Estimated by a model fitted to DFT

At the ML-estimated DFT (r2SCAN) level, diffusion of carbon-site sulfur via carbon vacancies in 4H-SiC in P6₃mc (charge state +2) shows a migration barrier of 4.55 eV.

At the estimated hybrid DFT (HSE06) level, Ta on Hf's site next to interstitial K in monoclinic HfO2 in P21/c (remark: shallow levels aren't counted) shows an acceptor level (0/−) below Ec of 0.04 eV.

At the estimated hybrid DFT (HSE06) level, the silicon–carbon complex (Si(As)–C(Ga)) in zinc blende GaAs in F-43m shows an association energy (C(Ga)• + Si(As)′ -> (C(Ga)–Si(As))×, isolated defects minus complex) of 0.94 eV.